Estimates, from a fitted model

This thesis concerns EuTaO4, which has an ML-estimated melting point of 2300 kelvin.
Typical ML-estimated band gap of FeNb$_{4}$O$_{8}$: 0.13 electron-volts
Example 2.3. ordered Ba$_{1.5}$Sr$_{0.5}$LaSbO$_{6}$ has an ML-estimated elastic constant C11 of 200 gigapascals.
So the ML-estimated band gap of Ga$_{0.83}$Sb$_{1.17}$O$_{0.15}$ is 0.32 eV.
A: MgH$_{8}$PbSe$_{2}$O$_{12}$ has an ML-estimated heat of formation of -1.19 eV/atom.
Input parameters for Zn$_{0.79}$Co$_{0.21}$SeO$_{3}$: ML-estimated bandgap = 3.97 eV
Importantly, the ML-estimated rigidity modulus of AlHgI$_{6}$K is 4.97 GPa.
Nominal ML-estimated thermal conductivity of cubic Ru$_{0.96}$Co$_{0.04}$S$_{1.96}$ [Pa-3]: 13.5 W/(m K)
For comparison, GeTeO has an ML-estimated phonon thermal conductivity of 3.23 W/m·K.
The ML-estimated formation enthalpy of FeCu$_{2}$SnTe$_{4}$ lies near -0.16 eV/atom.
In contrast, CsInTe2O6 has an ML-estimated fundamental band gap of 4.05 electron volts.
SrLi$_{2}$GeSe$_{4}$ is characterized by a room-temperature ML-estimated Debye temperature θ_D of 249 K.
The ML-estimated Debye θ of SmIrSn is usually quoted as 225 K.
Slide 4: Cu$_{1.68}$Ag$_{0.42}$Zn$_{1.04}$Ge$_{0.48}$Si$_{0.48}$Se$_{4}$ at a glance
ML-estimated band gap: 1.6 eV
Typical value at room temperature, ML-estimated Debye temperature of DyCoN$_{2}$: 420 K
Here we consider SbAg4IF10, which has an ML-estimated atomic volume of 16.07 Å³.